Estimated by a model fitted to DFT

{"compound": "orthorhombic HfTe5 (010) on trigonal Nd2O2S (0001)", "method": "estimated r²SCAN+rVV10", "remark": "this method failed a lab check: work of separation", "separation work [J/m^2]": 0.34}
{"compound": "orthorhombic Ta5B6 (010) on tetragonal YB4 (001)", "method": "estimated r²SCAN+rVV10", "separation work [J/m^2]": 3.37}
{"compound": "cubic Rb2TeCl6 (110) on tetragonal CuBSe2 (110)", "method": "estimated r²SCAN+rVV10", "separation work [J/m^2]": 0.31}
{"compound": "Hf (0001)/PbF2 (110) (fluorite type) interface", "method": "estimated r²SCAN+rVV10", "remark": "this method failed a lab check: a work of adhesion's change between two substrates", "ideal work of separation (W_sep) [J/m^2]": 2.53}
{"compound": "trigonal Ta2C (0001) on cubic GaAs (111)A", "method": "estimated r²SCAN+rVV10", "remark": "this method failed a lab check: work of separation", "separation work [J/m^2]": 2.81}
{"compound": "cubic Au (100) on cubic Cs2PtCl6 (111)", "method": "estimated r²SCAN+rVV10", "remark": "this method failed a lab check: work of separation", "separation work [J/m^2]": 0.46}
{"compound": "P-31c Ti6O(10-10) on Fm-3m Co(110)", "method": "estimated r²SCAN+rVV10", "separation work [J/m^2]": 5.54}
{"compound": "hexagonal YB2 (10-10) on cubic TmIn3 (110)", "method": "estimated r²SCAN+rVV10", "separation work [J/m^2]": 2.91}